Learned estimates of DFT results for known or invented materials (not simulated directly)

wurtzite-type ZnO(11−20) covered by Na(110) by ML-r2SCAN+rVV10 (remark: this method failed a lab check) -> W_adh (upper limit 2 × metal surface energy) 0.56 J m⁻²
Sb(0001) on PbF2(110) (fluorite structure) by ML-r2SCAN+rVV10 (remark: this method failed a lab check) -> W_adh (upper limit 2 × metal surface energy) 0.244 J m⁻²
TiSi-terminated Mn5Si3-type Ti5Si3(0001) covered by Rh(111) by ML-r2SCAN+rVV10 (remark: this method failed a lab check) -> W_adh (upper limit 2 × metal surface energy) 5.2 J m⁻²
rock salt-type KBr(110) covered by Sb(0001) by ML-r2SCAN+rVV10 (remark: this method failed a lab check) -> W_adh (upper limit 2 × metal surface energy) 0.217 J m⁻²
SiO2(101) (α-cristobalite type) covered by Cu(001) by ML-r2SCAN+rVV10 (remark: this method failed a lab check) -> W_adh (upper limit 2 × metal surface energy) 0.335 J m⁻²
B-terminated aluminium diboride-type ScB2(11−21) covered by AgMg(110) by ML-r2SCAN+rVV10 (remark: this method failed a lab check) -> W_adh (upper limit 2 × metal surface energy) 2.21 J m⁻²
Ti-terminated 211 MAX-type Ti2GaC(0001) covered by W(110) by ML-r2SCAN+rVV10 (remark: this method failed a lab check) -> W_adh (upper limit 2 × metal surface energy) 5.5 J m⁻²
FeB-type TiSi(110) covered by TiAl(101) by ML-r2SCAN+rVV10 (remark: this method failed a lab check) -> W_adh (upper limit 2 × metal surface energy) 3.00 J m⁻²
scheelite-type CaWO4(112) covered by NiAl(110) by ML-r2SCAN+rVV10 (remark: this method failed a lab check) -> W_adh (upper limit 2 × metal surface energy) 0.61 J m⁻²
Ta-terminated CuAl2-type Ta2B(001) covered by Sb(0001) by ML-r2SCAN+rVV10 (remark: this method failed a lab check) -> W_adh (upper limit 2 × metal surface energy) 0.62 J m⁻²
TaN-terminated TaN(11−21) (ε-TaN type) covered by CuPd(110) by ML-r2SCAN+rVV10 (remark: this method failed a lab check) -> W_adh (upper limit 2 × metal surface energy) 3.16 J m⁻²
BaO-terminated cubic perovskite-type BaZrO3(001) covered by Mo(110) by ML-r2SCAN+rVV10 (remark: this method failed a lab check) -> W_adh (upper limit 2 × metal surface energy) 0.97 J m⁻²
TiO2(110) (rutile type) covered by Pt(001) by ML-r2SCAN+rVV10 (remark: this method failed a lab check) -> W_adh (upper limit 2 × metal surface energy) 1.18 J m⁻²
MnP-type PdSi(011) covered by Ag(111) by ML-r2SCAN+rVV10 (remark: this method failed a lab check) -> W_adh (upper limit 2 × metal surface energy) 2.17 J m⁻²
thortveitite-type Y2Si2O7(110) covered by Co(0001) by ML-r2SCAN+rVV10 (remark: this method failed a lab check) -> W_adh (upper limit 2 × metal surface energy) 1.08 J m⁻²
zircon-type HfSiO4(101) covered by Pb(001) by ML-r2SCAN+rVV10 (remark: this method failed a lab check) -> W_adh (upper limit 2 × metal surface energy) 0.64 J m⁻²
ζ-Fe2N-type Mo2C(110) covered by Ir(111) by ML-r2SCAN+rVV10 (remark: this method failed a lab check) -> W_adh (upper limit 2 × metal surface energy) 4.71 J m⁻²
Pd(001) on Hf-ended HfB2(0001) (aluminium diboride structure) by ML-r2SCAN+rVV10 (remark: this method failed a lab check) -> W_adh (upper limit 2 × metal surface energy) 4.17 J m⁻²
V-terminated aluminium diboride-type VB2(0001) covered by Pd(001) by ML-r2SCAN+rVV10 (remark: this method failed a lab check) -> W_adh (upper limit 2 × metal surface energy) 4.13 J m⁻²
Ti(0001) on N-ended Ta2N(−12−11) (ε-Fe2N structure) by ML-r2SCAN+rVV10 (remark: this method failed a lab check) -> W_adh (upper limit 2 × metal surface energy) 4.89 J m⁻²
C-terminated tungsten carbide-type MoC(0001) covered by Pb(111) by ML-r2SCAN+rVV10 (remark: this method failed a lab check) -> W_adh (upper limit 2 × metal surface energy) 0.94 J m⁻²
FeB-type TiSi(110) covered by Nb(110) by ML-r2SCAN+rVV10 (remark: this method failed a lab check) -> W_adh (upper limit 2 × metal surface energy) 3.62 J m⁻²
rock salt-type KBr(001) covered by Al(001) by ML-r2SCAN+rVV10 (remark: this method failed a lab check) -> W_adh (upper limit 2 × metal surface energy) 0.241 J m⁻²
Ta(110) on B-ended MgB2(10−14) (aluminium diboride structure) by ML-r2SCAN+rVV10 (remark: this method failed a lab check) -> W_adh (upper limit 2 × metal surface energy) 3.63 J m⁻²
TiN(001) on La2O3(0001) (A-type sesquioxide structure) by ML-r2SCAN+rVV10 (remark: this method failed a lab check) -> W_adh (upper limit 2 × metal surface energy) 0.95 J m⁻²
paratellurite-type TeO2(101) covered by Re(0001) by ML-r2SCAN+rVV10 (remark: this method failed a lab check) -> W_adh (upper limit 2 × metal surface energy) 1.42 J m⁻²
CrB-type VB(101) covered by Cu(111) by ML-r2SCAN+rVV10 (remark: this method failed a lab check) -> W_adh (upper limit 2 × metal surface energy) 3.66 J m⁻²
TiSi-terminated Mn5Si3-type Ti5Si3(0001) covered by Cr(110) by ML-r2SCAN+rVV10 (remark: this method failed a lab check) -> W_adh (upper limit 2 × metal surface energy) 3.80 J m⁻²
sinoite-type Si2N2O(110) covered by CoAl(110) by ML-r2SCAN+rVV10 (remark: this method failed a lab check) -> W_adh (upper limit 2 × metal surface energy) 1.93 J m⁻²
K(110) on Ta2O5(110) (B-type pentoxide structure) by ML-r2SCAN+rVV10 (remark: this method failed a lab check) -> W_adh (upper limit 2 × metal surface energy) 0.278 J m⁻²
bixbyite-type Y2O3(110) covered by Pt(001) by ML-r2SCAN+rVV10 (remark: this method failed a lab check) -> W_adh (upper limit 2 × metal surface energy) 1.72 J m⁻²
Hf-terminated orthorhombic perovskite-type SrHfO3(010) covered by Li(110) by ML-r2SCAN+rVV10 (remark: this method failed a lab check) -> W_adh (upper limit 2 × metal surface energy) 1.08 J m⁻²